Machine-learning estimates, not calculations

We ran ML-predicted HSE06 on a missing aluminum atom beside sulfur replacing an oxygen atom in α-Al2O3 and found that its binding energy of the neutral pair is 5.05 eV.

When Mn on Mo's site next to W on Mo's site in molybdenite (MoS2) [P63/mmc] is calculated with ML-HSE06, the stabilization energy of the pair in Mn_Mo(+1) + W_Mo(0) → Mn_Mo–W_Mo(+1) is -0.2 eV.

We ran estimated HSE06 on the I_O-Cu_i pair in polar orthorhombic HfO2 and found that its charge-neutral pair binding energy is 1.49 eV.

We ran estimated r2SCAN on the -3 state of Ga-site Y with an adjacent Ga vacancy in GaP [F-43m] (zinc-blende) and found that its energy barrier for diffusion (excluding formation) is 2.32 eV.

When the 1NN complex of substitutional Lu on the Ti site with W on the Sr sublattice in tetragonal SrTiO3 [I4/mcm] is calculated with ML-estimated HSE06, the neutral-state association energy is 3.16 eV.

When the Te_As-Ga_i complex in zinc-blende GaAs [F-43m] is calculated with surrogate HSE06, the fixed-charge binding energy (q = +2) is -0.22 eV.

We ran ML-predicted HSE06 on the Sr_Zn substitutional defect in the first coordination shell of a single Be atom replacing Zn in InGaZnO4 [P2/m] (an ordered alloy) (remark: shallow levels aren't counted) and found that its location of ε(+2/+1) above the valence band edge is 0.04 eV.

When W on the La sublattice immediately neighbouring Sr on the La sublattice in hexagonal La2O3 is calculated with ML-HSE06 (remark: shallow levels aren't counted), the transition level for +1/0 relative to the VBM is 3.1 eV.

We ran ML-estimated HSE06 on Mo replacing a Si atom paired with a F_i interstitial in 4H-SiC and found that its reaction energy gain for Mo_Si(+2) + F_i(-1) → Mo_Si–F_i(+1) is 1.46 eV.

We ran estimated r2SCAN on Fe interstitial with charge +1 in zinc-blende ZnSe and found that its long-range migration barrier is 0.38 eV.

When the Be_In-V_O pair in bixbyite In2O3 [Ia-3] is calculated with estimated HSE06, the energy lowering upon pairing, Be_In(0) + v_O(+2) → Be_In–v_O(+2) is 1.12 eV.

We ran surrogate HSE06 on substitutional S on the O site next to one Co atom in an interstitial position in hafnon, HfSiO4 and found that its pair binding energy at total charge -3 is 0.26 eV.

We ran ML-predicted HSE06 on Te at a site normally held by O and the Cl_N substitutional defect side by side in Si2N2O [Cmc21] (remark: shallow levels aren't counted) and found that its position of the +2/0 level above the VBM is 3.49 eV.

When the As_B-V_B complex in cubic BAs [F-43m] is calculated with surrogate HSE06 (remark: shallow levels aren't counted), the 0/-1 transition level relative to the CBM (downward) is 0.98 eV.

We ran ML-predicted r2SCAN on migration of interstitial S in CaF2 [Fm-3m] (fluorite-type, charge 0) and found that its activation energy for migration is 0.76 eV.

When W-site N with an adjacent W vacancy in W [Im-3m] (bcc) is calculated with ML-predicted r2SCAN, the hopping barrier for long-range diffusion is 1.9 eV.